Machine-learning estimates, not calculations

- Ti3InN (111)/LaYO3 (110): ML-r2SCAN+rVV10 (remark: this method failed a lab check: work of separation) work of separation 2.1 J/m2
- P63/mmc Ru(10-11) on Fddd TiSi2(001): ML-r2SCAN+rVV10 work of separation 5.4 J/m2
- Pd13Te3 (100)/TiTc (100): ML-r2SCAN+rVV10 work of separation 4.9 J/m2
- CaI2 (0001)/Sm2O2S (0001): ML-r2SCAN+rVV10 work of separation 0.3 J/m2
- NbSe2 (0001)/CsF (100): ML-r2SCAN+rVV10 (remark: this method failed a lab check: work of separation) work of separation 0.3 J/m2
- Os (10-10)/Mg2NF (001): ML-r2SCAN+rVV10 (remark: this method failed a lab check: work of separation) work of separation 2 J/m2
- Pd2B (010)/SrNb4O6 (001): ML-r2SCAN+rVV10 work of separation 1.5 J/m2
- R-3m B6O(10-11) on C2/c ZnSiO3(100): ML-r2SCAN+rVV10 work of separation 2.6 J/m2
- P63mc GaN(10-10) on Pnma BaCu2S2(100): ML-r2SCAN+rVV10 work of separation 1.5 J/m2
- Cr (110)/MgF2 (110) interface: ML-r2SCAN+rVV10 (remark: this method failed a lab check: a work of adhesion's change between two substrates) work of separation 0.8 J/m2
- Ir (001)/MgWO4 (−111) interface: ML-r2SCAN+rVV10 (remark: this method failed a lab check: a work of adhesion's change between two substrates) work of separation 1.3 J/m2
- HgIn (01-12)/AgCl (100): ML-r2SCAN+rVV10 (remark: this method failed a lab check: work of separation) work of separation 0.7 J/m2
- Sc (0001)/rutile-type TiO2 (100) interface: ML-r2SCAN+rVV10 (remark: this method failed a lab check: a work of adhesion's change between two substrates) work of separation 2.6 J/m2
- AgInS2 (110)/AgGaSe2 (110): ML-r2SCAN+rVV10 work of separation 1 J/m2
- SrCl2 (111)/RbPrSe2 (0001): ML-r2SCAN+rVV10 work of separation 0.2 J/m2
- CoGa3 (100)/Zr (10-10): ML-r2SCAN+rVV10 work of separation 3.5 J/m2